Machine-learning estimates, not calculations

When Pt_i diffusion in bulk 2H-WSe2 (q = +1) is calculated with estimated r2SCAN meta-GGA, the migration barrier is 1 eV.
We ran estimated HSE06 hybrid DFT on Ag on Zn's site next to Zr on Zn's site in zinc-blende ZnS (F-43m) and found that its binding energy (positive if they attract) (Ag_Zn(-1) + Zr_Zn(0) → Ag_Zn–Zr_Zn(-1)) is 0.18 eV.
We ran ML-estimated HSE06 hybrid DFT on a beryllium interstitial defect neighboring fluorine incorporated on the oxygen sublattice in beta-Ga2O3 and found that its binding energy (positive if they attract) (Fermi level at mid-gap) is -0.79 eV.
When Vac_Al-mediated Mn_Al diffusion in wurtzite AlN (q = +1) is calculated with ML-predicted r2SCAN meta-GGA, the migration barrier is 2.84 eV.
We ran ML-HSE06 hybrid DFT on magnesium incorporated on the titanium sublattice neighboring chlorine incorporated on the oxygen sublattice in antiferrodistortive TiSrO3 and found that its binding energy (positive if they attract) (Cl_O(+1) + Mg_Ti(-2) → Cl_O–Mg_Ti(-1)) is 0.26 eV.
We ran surrogate HSE06 hybrid DFT on silicon incorporated on the oxygen sublattice neighboring aluminum incorporated on the tin sublattice in romarchite (SnO) and found that its binding energy (positive if they attract) (Al_Sn(-1) + Si_O(+4) → Al_Sn–Si_O(+3)) is 2.07 eV.
When zinc incorporated on the indium sublattice neighboring boron incorporated on the indium sublattice in bixbyite In2O3 is calculated with ML-predicted HSE06 hybrid DFT, the binding energy (positive if they attract) (B_In(+1) + Zn_In(0) → B_In–Zn_In(+1)) is 0.64 eV.
We ran ML-estimated HSE06 hybrid DFT on a chromium interstitial defect neighboring substitutional indium in α-Ge (remark: shallow levels aren't counted) and found that its transition level above valence band (+1/0) is 0.41 eV.
When nitrogen incorporated on the oxygen sublattice neighboring manganese incorporated on the scandium sublattice in C-type Sc2O3 is calculated with estimated HSE06 hybrid DFT (remark: shallow levels aren't counted), the transition level above valence band (+5/+4) is 0.28 eV.
When Vac_O-mediated Br_O diffusion in corundum Al2O3 (q = +1) is calculated with estimated r2SCAN meta-GGA, the migration barrier is 4.77 eV.
We ran ML-HSE06 hybrid DFT on yttrium incorporated on the gallium sublattice neighboring beryllium incorporated on the gallium sublattice in zincblende GaP (No. 216) and found that its binding energy (positive if they attract) (between neutral defects) is 0.15 eV.
When a potassium interstitial defect neighboring a copper interstitial defect in α-quartz SiO2 (No. 154) is calculated with estimated HSE06 hybrid DFT, the binding energy (positive if they attract) (Fermi level at mid-gap) is -0.91 eV.
We ran ML-HSE06 hybrid DFT on a chromium interstitial defect neighboring titanium incorporated on the silicon sublattice in beta-SiC (remark: shallow levels aren't counted) and found that its transition level above valence band (+2/+1) is 0.96 eV.
We ran ML-estimated HSE06 hybrid DFT on Vac_Be-mediated W_Be diffusion in wurtzite BeO (q = 0) and found that its migration barrier is 3.15 eV.
We ran ML-predicted r2SCAN meta-GGA on Si migration by the interstitial mechanism in HfO2 (Pca21) (polar orthorhombic, charge -2) and found that its migration barrier is 0.99 eV.
We ran surrogate HSE06 hybrid DFT on a manganese interstitial defect neighboring sodium incorporated on the yttrium sublattice in cubic Y2O3 and found that its binding energy (positive if they attract) (Na_Y(-2) + Mn_i(+3) → Na_Y–Mn_i(+1)) is 2.67 eV.
When C on N's site next to Ca on Ga's site in wurtzite GaN (P63mc) is calculated with ML-predicted HSE06 hybrid DFT (remark: shallow levels aren't counted), the transition level above valence band (-1/-2) is 2.37 eV.
We ran ML-HSE06 hybrid DFT on Zr_i diffusion in ordered zincblende SiGe (q = +4) and found that its migration barrier is 2.08 eV.
When In on B's site next to O on N's site in h-BN (P63/mmc) is calculated with ML-estimated HSE06 hybrid DFT, the binding energy (positive if they attract) (between neutral defects) is 3.07 eV.
When B on Hf's site next to Zr on Si's site in HfSiO4 (I41/amd) is calculated with estimated HSE06 hybrid DFT (remark: shallow levels aren't counted), the transition level below conduction band (+1/0) is 6.45 eV.
We ran ML-predicted HSE06 hybrid DFT on a cobalt interstitial defect neighboring substitutional nitrogen in C (No. 227) and found that its binding energy (positive if they attract) (N_C(0) + Co_i(+1) → N_C–Co_i(+1)) is 1.16 eV.
When Ti migration by the interstitial mechanism in InGaAs2 (P-4m2) (ordered zinc-blende, charge +4) is calculated with ML-estimated r2SCAN meta-GGA, the migration barrier is 1.54 eV.
When In on Si's site next to Li on Zr's site in ZrSiO4 (I41/amd) is calculated with ML-HSE06 hybrid DFT (remark: shallow levels aren't counted), the transition level below conduction band (+2/+1) is 6.44 eV.
We ran ML-predicted HSE06 hybrid DFT on Cd on La's site next to interstitial H in hexagonal La2O3 (P-3m1) and found that its binding energy (positive if they attract) (between neutral defects) is 4.81 eV.